Values estimated by a neural network for materials that may not exist (not first-principles results)

We ran ML-r2SCAN+rVV10 with HSE06 band edges on monolayer WS₂ in contact with Sb(0001) (remark: this method failed a lab check) and found that its n-type barrier height is 0.40 eV.